Surrogate-model predictions

cuprite Cu2O, Zr(i), q = 0
functional: ML-predicted r2SCAN
kinetic barrier to long-range diffusion: 0.59 eV

Si2N2O in Cmc21, interstitial Ba diffusion, orthorhombic, charge +2
functional: estimated r2SCAN
migration barrier: 1.32 eV

Ge, interstitial Te atom in the +2 charge state, diamond-cubic
functional: ML-estimated HSE06
migration barrier: 1.49 eV

BeO in P63mc, interstitially diffusing Cr in charge state +2, wurtzite
functional: ML-predicted r2SCAN
migration enthalpy: 1.66 eV

zinc-blende ZnS, interstitially diffusing Ru [+2]
functional: ML-estimated HSE06
migration barrier: 1.31 eV

polar orthorhombic HfO2, +3 state of interstitial Y
functional: ML-predicted r2SCAN
activation energy for migration: 2.4 eV

wurtzite ZnO, +1 state of mobile interstitial B
functional: ML-estimated r2SCAN
activation energy for migration: 1.08 eV

LaAlO3 in R-3c, Br(i) carrying total charge -1, rhombohedral
functional: surrogate r2SCAN
migration barrier: 1.28 eV